## amorphous SiO2/HfO2 interface modified by an oxide layer of 50 at.% Ca and 50 at.% Gd on a cation basis
ML-DFT (r2SCAN) results
remark: a learned potential made the glass; this method failed a lab check; the HfO2 is largely crystalline
gate threshold voltage shift: -0.694 V

## PdRh2 (space group P-3m1)
ML-DFT-PBEsol results
G-modulus: 117 GPa

## PtSn4/Si (110) Schottky contact
ML-DFT (r2SCAN) results
interfacial energy: 0.65 J m-2

## IrMn8Mo3 (space group P4/n, #85)
ML-DFT (r2SCAN) results
G-modulus: 88 GPa

## non-crystalline H10Ni13Si77 (2.338 g/cc)
ML-r2SCAN+rVV10 results
remark: a learned potential made the glass
formation energy E_f: 0.14 eV atom⁻¹

## AuBi3O6 (space group C2, #5)
ML-DFT (r2SCAN) results
formation energy from the elements: -0.98 eV atom⁻¹

## Hf4LiB6 (space group P-6m2, #187), neutral Hf vacancy defect, hafnium chemical potential at its upper limit
ML-DFT (r2SCAN) results
E_f: 4.57 eV

## HgIn (11-20) on a monoclinic ZrO2 (110) substrate
ML-r2SCAN+rVV10 with HSE06 band edges results
remark: this method failed a lab check
E_c − E_F at the interface: 1.44 eV

## PtNi7Si8 (space group P-1, #2)
ML-DFT-PBEsol results
compression modulus: 189 GPa

## MnGaIn3Pd8Te8 (space group P63/mmc, #194)
ML-r2SCAN+rVV10 results
formation energy from the elements: -0.45 eV atom⁻¹

## H6C6NO (space group C2/c, #15)
ML-DFT (r2SCAN) results
G-modulus: 5.6 GPa

## Ca2MgIn5 (space group I4/mmm), (116) surface
ML-DFT (r2SCAN) results
electron work function: 3.52 eV

## CsKSnSeS2 (space group C2/m), (40-1) surface
ML-r2SCAN+rVV10 results
specific surface energy: 0.25 J m-2

## amorphous Te33As26Se41
ML-r2SCAN+rVV10 results
remark: a learned potential made the glass
formation energy E_f: 0.04 eV atom⁻¹

## amorphous B35Zr33Nb32 oxynitride with 20% N
ML-r2SCAN+rVV10 results
remark: a learned potential made the glass
mass density (ρ): 4.44 g/cc

## ML SnS contacted by Zr (0001)
ML-r2SCAN+rVV10 results
work of separation without relaxation: 4.71 J m-2